Here we consider Fe₂F₅, which has an ML-estimated formation enthalpy of -2.49 eV/atom.

Per our discussion, BaCaGaGeN has an ML-estimated forbidden gap of 0.73 eV.